Calculated results with some random noise added

ferroelectric orthorhombic HfO2, F on O's site next to interstitial H
functional: approximate HSE06
binding energy (positive if they attract) (F_O(+1) + H_i(-1) → F_O–H_i(0)): 0.49 eV